# Predictions of a model fitted to DFT for real and hypothetical materials

ML-r²SCAN with HSE06 band edges predicts that carbon replacing phosphorus in CuBaSi2P3 [P2_1/m] (remark: further charges may be stable) has a transition level above valence band (0/-1) of 0.08 eV.

ML-r²SCAN gives the Ga–B antisite pair in ordered Al0.5Ga0.5Fe2BO6 [I4/m] (charge: 0) an energy to exchange two nearby atoms of 1.34 eV.

ML-r²SCAN+rVV10 with HSE06 band edges predicts that Al on Li's site in Li3AlAs2 [I-42d] (in the growth that favours it most) (remark: further charges may be stable) has a formation energy with Fermi level in mid gap of 1.10 eV.

ML-HSE06 with spin–orbit coupling predicts that Si/In0.125Al0.875P on GaAs(110) (remark: this method failed a lab check) has a hole barrier from the first layer into the second of 0.73 eV.

ML-r²SCANh predicts that LuO(PO3) [I-4] has a static dielectric constant of 6.06.

ML-r²SCAN predicts that the (01-18) surface of ordered Sb2Te1.5Se1.5 [R3m] has an ionization potential of 4.96 eV.

ML-r²SCAN+rVV10 predicts that ordered GaSi1.75Sn0.25Se6 [C222] has a formation energy of -0.47 eV per atom.

ML-r²SCAN predicts that In5AuRh4 [R-3] has a plasma frequency of 4.42 eV.

ML-r²SCAN gives crystalline W3VN4 on amorphous Al2O3 (remark: a learned potential made the glass) a unrelaxed work of separation of 1.19 J/m².

ML-r²SCAN gives the Co host with Mg solute at T = 750 K a free energy of segregation to grain boundaries of -0.51 eV.

ML-r²SCAN predicts that Au4In2Mg2BaO11 [P1] has a static dielectric constant of 13.4.

ML-HSE gives the (100) surface of AgK2Cl3 [Pnma] (from the bulk band edges) an ionization potential of 6.19 eV.

ML-r²SCAN gives bismuth oxide iodate [Pca2_1] an electronic permittivity by r2SCAN of 5.29.

ML-r²SCAN predicts that C6H6KNaO7 [P-1] (temperature: 300) has a mean lattice thermal conductivity with one isotope of each element at 300 K by the Boltzmann equation in r2SCAN of 1.19 W/(m K).

ML-RPBE gives the (101) surface of ordered Ge0.0625Si0.9375C [Pm] an adsorption energy of H by RPBE of -0.94 eV.

ML-r²SCAN+rVV10 gives ML ZrNCl contacted by Ti(0001) a unrelaxed work of separation of 1.57 J/m².

ML-r²SCAN predicts that PdLu6As2Si8 [P-3m1] has a formation energy of -0.83 eV per atom.

ML-r²SCAN+rVV10 with HSE06 band edges predicts that the pyrite CuS2(110)/cubic AlP(110) contact (remark: this method failed a lab check) has an electron barrier of 1.00 eV.

ML-r²SCAN predicts that an amorphous SiO2/HfO2 gate stack with 75% In–25% Ag oxide dipole layer (remark: a learned potential made the glass; this method failed a lab check; the HfO2 is largely crystalline) has a threshold shift of -0.479 V.

ML-r²SCAN predicts that Nb in Pd at 800 K has a free energy of segregation to grain boundaries of -0.07 eV.

ML-r²SCAN+rVV10 gives NpI2Br2 [R-3m] a hole mass of 3.4 m_e.

ML-HSE gives the (100) surface of KGaTe2 [I4/mcm] (from the bulk band edges) an ionization potential of 5.78 eV.

ML-r²SCAN+rVV10 predicts that monolayer h-BN on MoSi2(110) has a unrelaxed work of separation of 0.36 J/m².

ML-HSE gives a vacancy on the lithium sublattice in AgLi5O4 [Fddd] (remark: further charges may be stable) a transition level above valence band (+1/0) of 0.31 eV.